Surrogate-model predictions

ZrMo₂(100) [Fd-3m]/PtCoO₂(0001) [R-3m] by ML-r2SCAN+rVV10 → W_sep 6.41 J/m2
MoO₂(100) [P4₂/mnm]/Co₂MnAl(100) [Fm-3m] by ML-r2SCAN+rVV10 → W_sep 2.76 J/m2
Pb(001) coating on ZnGa₂O₄(001) (spinel structure) by ML-r2SCAN+rVV10 (remark: this method failed a lab check: a work of adhesion's change between two substrates) → W_sep 0.73 J/m2
W₂C(101) [Pbcn]/TbVO₄(100) [I4₁/amd] by ML-r2SCAN+rVV10 (remark: this method failed a lab check: work of separation) → W_sep 2.15 J/m2
Rh(111) coating on KCl(001) (rock salt structure) by ML-r2SCAN+rVV10 (remark: this method failed a lab check: a work of adhesion's change between two substrates) → W_sep 0.54 J/m2
YSi₂(10-10) [P6/mmm]/Cu₃Au(100) [Pm-3m] by ML-r2SCAN+rVV10 → W_sep 3.19 J/m2
ScRh₃(110) [Pm-3m]/MgAg(100) [Pm-3m] by ML-r2SCAN+rVV10 → W_sep 3.25 J/m2
C2/c Cu6Sn5(110) on Fm-3m Xe(100) by ML-r2SCAN+rVV10 (remark: this method failed a lab check: work of separation) → W_sep 0.18 J/m2
Cu₃Al(100) [Pmmn]/Ca(111) [Fm-3m] by ML-r2SCAN+rVV10 → W_sep 2.12 J/m2
TiSe₂(0001) [P-3m1]/LaCd(111) [Pm-3m] by ML-r2SCAN+rVV10 → W_sep 1.81 J/m2
Sn(101) [I4₁/amd]/ZrSi(010) [Cmcm] by ML-r2SCAN+rVV10 → W_sep 1.57 J/m2
TiRe(111) [Pm-3m]/Tb(0001) [P6₃/mmc] by ML-r2SCAN+rVV10 → W_sep 4.11 J/m2
Lu₂Sn₂O₇(110) [Fd-3m]/SiC(110) [F-43m] by ML-r2SCAN+rVV10 → W_sep 1.72 J/m2
Ta(100) [Im-3m]/ZrGe(110) [Pnma] by ML-r2SCAN+rVV10 → W_sep 3.47 J/m2
Bi(01-15) [R-3m]/Si(111) [Fd-3m] by ML-r2SCAN+rVV10 (remark: this method failed a lab check: work of separation) → W_sep 1.58 J/m2
LiTl(111) [Pm-3m]/Ta(111) [Im-3m] by ML-r2SCAN+rVV10 → W_sep 3.07 J/m2